formula & method & remark & work of separation [J/m²] \\
\hline
Cr(110) on Si-ended La2SiO5(010) (X1 oxyorthosilicate structure) & ML-r2SCAN+rVV10 & this method failed a lab check & 1.39 \\
BeO(10$\bar{1}$0)–Ni(111) interface & ML-r2SCAN+rVV10 & this method failed a lab check & 0.93 \\
Cu(111) on Sr-ended SrSnO3(010) (orthorhombic perovskite structure) & ML-r2SCAN+rVV10 & this method failed a lab check & 0.84 \\
Pd(001) on V-ended SrVO3(001) (cubic perovskite structure) & ML-r2SCAN+rVV10 & this method failed a lab check & 1.64 \\
MoN(10$\bar{1}$1)–Cr(110) interface & ML-r2SCAN+rVV10 & this method failed a lab check & 4.09 \\
NiGe(210)–Mg(0001) interface & ML-r2SCAN+rVV10 & this method failed a lab check & 1.89 \\
ZnTiO$_{3}$(0001)–Ni(001) interface & ML-r2SCAN+rVV10 & this method failed a lab check & 1.49 \\
Sr$_{2}$TiO$_{4}$(001)–Hf(0001) interface & ML-r2SCAN+rVV10 & this method failed a lab check & 1.64 \\